Surrogate-model predictions

ML-predicted HSE06 gives the complex formed by an O interstitial and a Be substitutional on Si (O_i–Be_Si) in alpha-quartz silicon(IV) oxide (remark: shallow levels aren't counted) a transition level above valence band (0/-1) of 2.65 eV.

estimated HSE06 predicts that the complex formed by a Cu interstitial and a K substitutional on Hf (Cu_i–K_Hf) in monoclinic hafnium(IV) oxide (remark: shallow levels aren't counted) has a transition level above valence band (-1/-2) of 3.12 eV.

ML-predicted HSE06 predicts that the complex formed by a Fe interstitial and an Al substitutional on Ti (Fe_i–Al_Ti) in rutile titanium(IV) oxide (remark: shallow levels aren't counted) has a transition level above valence band (0/-1) of 3.24 eV.

estimated HSE06 gives the complex formed by a Re substitutional on W and a Ga substitutional on W (Re_W–Ga_W) in 2H-tungsten(IV) selenide (remark: shallow levels aren't counted) a transition level above valence band (0/-1) of 0.18 eV.

surrogate HSE06 gives Al on Ga's site next to interstitial C in zinc-blende GaAs (F-43m) (remark: shallow levels aren't counted) a transition level above valence band (0/-1) of 1.11 eV.

estimated HSE06 predicts that the complex formed by a Mn interstitial and a Na substitutional on In (Mn_i–Na_In) in cubic diindium trioxide (remark: shallow levels aren't counted) has a transition level above valence band (+2/+1) of 1.01 eV.

ML-predicted HSE06 gives the complex formed by an O vacancy and a Cu substitutional on Zr (V_O–Cu_Zr) in monoclinic zirconium(IV) oxide (P21/c) (remark: shallow levels aren't counted) a transition level above valence band (+1/0) of 1.53 eV.

surrogate HSE06 predicts that interstitial Cr next to interstitial K in wurtzite GaN (P63mc) (remark: shallow levels aren't counted) has a transition level above valence band (+3/+2) of 1.22 eV.

estimated HSE06 gives Ga on Si's site next to Sn on C's site in 4H-SiC (P63mc) (remark: shallow levels aren't counted) a transition level above valence band (0/-1) of 1.6 eV.

ML-predicted HSE06 gives the complex formed by Ba on a lattice site and Ag on a lattice site (Ba_C–Ag_C) in carbon (C) (Fd-3m) (remark: shallow levels aren't counted) a transition level above valence band (-2/-3) of 4.72 eV.

ML-estimated HSE06 gives Fe on Be's site next to a vacancy of Be in wurtzite BeO (P63mc) (remark: shallow levels aren't counted) a transition level above valence band (-1/-2) of 4.88 eV.

ML-estimated HSE06 gives the complex formed by a Sn substitutional on Ga and a S substitutional on P (Sn_Ga–S_P) in zinc-blende gallium monophosphide (F-43m) (remark: shallow levels aren't counted) a transition level above valence band (+2/0) of 1.79 eV.

estimated HSE06 predicts that the complex formed by a Ta substitutional on Mo and a Mg substitutional on Mo (Ta_Mo–Mg_Mo) in 2H-moly disulfide (P63/mmc) (remark: shallow levels aren't counted) has a transition level above valence band (-1/-2) of 0.77 eV.

ML-predicted HSE06 predicts that the complex formed by a Cr interstitial and a C substitutional on N (Cr_i–C_N) in c-boron nitride (remark: shallow levels aren't counted) has a transition level above valence band (0/-1) of 5.37 eV.

ML-HSE06 gives the complex formed by Sb on a lattice site and Ag on a lattice site (Sb_Si–Ag_Si) in elemental silicon-I (remark: shallow levels aren't counted) a transition level above valence band (+1/0) of 0.35 eV.

estimated HSE06 gives the complex formed by a Si substitutional on Hf and a Cu substitutional on Hf (Si_Hf–Cu_Hf) in hafnium zirconate (HfZrO4) (Pc) (alloy in an ordered configuration) (remark: shallow levels aren't counted) a transition level above valence band (-3/-5) of 5.45 eV.

ML-HSE06 gives the complex formed by a Si substitutional on F and a Hf substitutional on Ca (Si_F–Hf_Ca) in fluorite calcium difluoride (remark: shallow levels aren't counted) a transition level above valence band (0/-1) of 8.5 eV.

surrogate HSE06 gives the complex formed by a Si substitutional on La and an As substitutional on La (Si_La–As_La) in hexagonal lanthanum sesquioxide (P-3m1) (remark: shallow levels aren't counted) a transition level above valence band (-1/-3) of 4.31 eV.

ML-estimated HSE06 predicts that the complex formed by a vanadium interstitial and an Al substitutional on Mg in rock-salt magnesium monoxide (remark: shallow levels aren't counted) has a transition level above valence band (+1/0) of 6.17 eV.

surrogate HSE06 gives the complex formed by a K substitutional on Al and a Fe substitutional on Al (K_Al–Fe_Al) in wurtzite aluminium nitride (remark: shallow levels aren't counted) a transition level above valence band (+2/+1) of 0.15 eV.

ML-estimated HSE06 gives Nb on Ga's site next to Zr on Ga's site in beta-Ga2O3 (C2/m) (remark: shallow levels aren't counted) a transition level above valence band (+3/+2) of 2.46 eV.

ML-HSE06 gives the complex formed by a F interstitial and a S substitutional on O (F_i–S_O) in hexagonal germanium(IV) oxide (remark: shallow levels aren't counted) a transition level above valence band (+3/+1) of 0.8 eV.

ML-HSE06 gives Na on B's site next to Na on B's site in cubic BAs (F-43m) (remark: shallow levels aren't counted) a transition level above valence band (+1/0) of 0.09 eV.

ML-estimated HSE06 predicts that Ge on Zn's site next to Ti on Zn's site in ZnTe (F-43m) (remark: shallow levels aren't counted) has a transition level above valence band (+3/+2) of 0.22 eV.

ML-HSE06 gives the complex formed by a Ca substitutional on Al and a Ba substitutional on Al (Ca_Al–Ba_Al) in alpha-aluminum(III) oxide (remark: shallow levels aren't counted) a transition level above valence band (0/-1) of 1.63 eV.

estimated HSE06 gives the complex formed by a H interstitial and a Mn substitutional on In (H_i–Mn_In) in zinc-blende indium monophosphide (remark: shallow levels aren't counted) a transition level above valence band (+1/0) of 0.17 eV.

surrogate HSE06 predicts that the complex formed by a H interstitial and a Na substitutional on Zn (H_i–Na_Zn) in zinc-blende ZnSe (F-43m) (remark: shallow levels aren't counted) has a transition level above valence band (0/-2) of 2.28 eV.

ML-predicted HSE06 gives the complex formed by a Ti substitutional on Zn and an As substitutional on Zn (Ti_Zn–As_Zn) in indium gallium zinc oxide (InGaZnO4) (P2/m) (alloy in an ordered configuration) (remark: shallow levels aren't counted) a transition level above valence band (+5/+3) of 1.22 eV.

estimated HSE06 predicts that the complex formed by an Y substitutional on La and a Be substitutional on La (Y_La–Be_La) in rhombohedral lanthanum aluminium oxide (remark: shallow levels aren't counted) has a transition level above valence band (+2/+1) of 0.3 eV.